{"compound": "a-S77Se23", "method": "ML-r2SCAN+D3", "remark": "a learned potential made the glass", "predicted electronic gap not counting tail states [eV]": 2.30}
{"compound": "amorphous Si16Sb64S20", "method": "ML-r2SCAN+D3", "remark": "a learned potential made the glass", "predicted electronic gap not counting tail states [eV]": 1.20}
{"compound": "a-Al2O3-TiO2-SiO2 (molar ratio 47.1:36.8:16.2)", "method": "ML-r2SCAN meta-GGA", "remark": "a learned potential made the glass", "predicted Eg (with band tails) [eV]": 3.15}
{"compound": "amorphous Sb8Si4S61Te27", "method": "ML-r2SCAN+D3", "remark": "a learned potential made the glass", "predicted electronic gap not counting tail states [eV]": 1.26}
{"compound": "a-Si0.42La0.4Sc0.18O1.54N0.12", "method": "ML-r2SCAN meta-GGA", "remark": "a learned potential made the glass", "predicted Eg (with band tails) [eV]": 3.86}
{"compound": "amorphous As61Sc39 oxynitride with 23% N", "method": "ML-HSE06 hybrid DFT", "remark": "a learned potential made the glass", "predicted Eg (with band tails) [eV]": 3.74}
{"compound": "a-As52Se19Si17Te12", "method": "ML-HSE06 hybrid DFT", "remark": "a learned potential made the glass", "predicted electronic gap not counting tail states [eV]": 1.84}
{"compound": "amorphous Mg45Si39Ti16 oxide", "method": "ML-HSE06 hybrid DFT", "remark": "a learned potential made the glass", "predicted Eg (with band tails) [eV]": 4.58}
{"compound": "amorphous Ge32As14Te54", "method": "ML-r2SCAN+D3", "remark": "a learned potential made the glass", "predicted electronic gap not counting tail states [eV]": 0.96}
{"compound": "a-SiO2-SrO (molar ratio 63:37)", "method": "ML-r2SCAN meta-GGA", "remark": "a learned potential made the glass", "predicted Eg (with band tails) [eV]": 4.31}
{"compound": "a-Si0.31Mg0.3Ta0.27Al0.12O0.89N0.59", "method": "ML-HSE06 hybrid DFT", "remark": "a learned potential made the glass", "predicted Eg (with band tails) [eV]": 3.65}
{"compound": "a-Te53Ga24S23", "method": "ML-HSE06 hybrid DFT", "remark": "a learned potential made the glass", "predicted electronic gap not counting tail states [eV]": 1.45}
{"compound": "a-SiO2-Al2O3-SrO (molar ratio 59.3:16.3:24.4)", "method": "ML-r2SCAN meta-GGA", "remark": "a learned potential made the glass", "predicted Eg (with band tails) [eV]": 4.41}
{"compound": "a-Sr0.49Si0.42Ta0.09O0.91N0.43", "method": "ML-r2SCAN meta-GGA", "remark": "a learned potential made the glass", "predicted Eg (with band tails) [eV]": 2.95}
{"compound": "amorphous As63Y37 oxynitride with 40% N", "method": "ML-HSE06 hybrid DFT", "remark": "a learned potential made the glass", "predicted Eg (with band tails) [eV]": 3.52}
{"compound": "a-Se68Sb22Si10", "method": "ML-HSE06 hybrid DFT", "remark": "a learned potential made the glass", "predicted electronic gap not counting tail states [eV]": 1.96}
{"compound": "a-TiO2-Y2O3-SiO2-Ga2O3 (molar ratio 44.2:20.1:26:9.7)", "method": "ML-r2SCAN meta-GGA", "remark": "a learned potential made the glass", "predicted Eg (with band tails) [eV]": 3.36}
{"compound": "amorphous As19Sb81", "method": "ML-HSE06 hybrid DFT", "remark": "a learned potential made the glass", "predicted electronic gap not counting tail states [eV]": 1.25}
{"compound": "a-Al2O3-Ta2O5-SiO2 (molar ratio 34.9:23.8:41.3)", "method": "ML-HSE06 hybrid DFT", "remark": "a learned potential made the glass", "predicted Eg (with band tails) [eV]": 4.95}
{"compound": "a-La2O3-SiO2-TiO2-SrO (molar ratio 29:47.7:11.6:11.6)", "method": "ML-r2SCAN meta-GGA", "remark": "a learned potential made the glass", "predicted Eg (with band tails) [eV]": 3.84}
{"compound": "amorphous SrO/Ta2O5-doped SiO2 (5.2 mol% SrO and 3.6 mol% Ta2O5)", "method": "ML-HSE06 hybrid DFT", "remark": "a learned potential made the glass", "predicted Eg (with band tails) [eV]": 5.41}
{"compound": "a-Se58As21Ge21", "method": "ML-r2SCAN+D3", "remark": "a learned potential made the glass", "predicted electronic gap not counting tail states [eV]": 1.67}
{"compound": "a-Se38S23Ga19Ge12Si8", "method": "ML-r2SCAN+D3", "remark": "a learned potential made the glass", "predicted electronic gap not counting tail states [eV]": 2.03}
{"compound": "amorphous Ge16Sb10Si44Se30", "method": "ML-r2SCAN+D3", "remark": "a learned potential made the glass", "predicted electronic gap not counting tail states [eV]": 1.43}
{"compound": "amorphous Ge27Te67Si6", "method": "ML-HSE06 hybrid DFT", "remark": "a learned potential made the glass", "predicted electronic gap not counting tail states [eV]": 1.30}
{"compound": "a-Te55As29S11Si5", "method": "ML-HSE06 hybrid DFT", "remark": "a learned potential made the glass", "predicted electronic gap not counting tail states [eV]": 1.49}
{"compound": "a-Si0.55Al0.26Ta0.19O1.68N0.19", "method": "ML-HSE06 hybrid DFT", "remark": "a learned potential made the glass", "predicted Eg (with band tails) [eV]": 4.17}
{"compound": "a-Al2O3-La2O3-SiO2 (molar ratio 60.4:19.8:19.8)", "method": "ML-r2SCAN meta-GGA", "remark": "a learned potential made the glass", "predicted Eg (with band tails) [eV]": 4.22}
{"compound": "a-Se61Ga32As7", "method": "ML-r2SCAN+D3", "remark": "a learned potential made the glass", "predicted electronic gap not counting tail states [eV]": 1.84}
{"compound": "amorphous Ga38Te62", "method": "ML-HSE06 hybrid DFT", "remark": "a learned potential made the glass", "predicted electronic gap not counting tail states [eV]": 1.65}
{"compound": "a-MgO-SiO2-Al2O3 (molar ratio 54.7:33.5:11.7)", "method": "ML-HSE06 hybrid DFT", "remark": "a learned potential made the glass", "predicted Eg (with band tails) [eV]": 5.17}
{"compound": "amorphous Si58La27Al15 oxynitride with 40% N", "method": "ML-r2SCAN meta-GGA", "remark": "a learned potential made the glass", "predicted Eg (with band tails) [eV]": 3.17}